Calculated results with some random noise added

- wurtzite GaN, (F_i + As_N) complex: approximate DFT-HSE06 (remark: As_N–F_i can rearrange into a lower defect; F_i can rearrange into a lower defect) association energy for neutral pair from neutral constituents (positive means attraction) 0.79 eV